Estimates, from a fitted model

Columns: ML-estimated bulk modulus B [GPa]; ML-estimated melting point [K]; ML-estimated thermal conductivity [W/(cm K)]
Ba7H12Cl2 30.6 1159 0.0194
CaP6 40.9 1037 0.0447
TaHfSBr 70 1791 0.0461
Lu5Er3O12 153 2590 0.062
Pr2Ce2O7 152 2489 0.0450
Si4Ag9 101 985 0.332
Ni1.92Zn0.08Mo3O8 166 1593 0.054
Tm2Te3 40.6 1809 0.0153